cubic RbNbO3 (100) surface by ML-r²SCAN+U => ionization energy 4.48 eV
Zn4TeSeS2 (010) surface (No. 9) by ML-r²SCAN+rVV10 => ionization energy 5.88 eV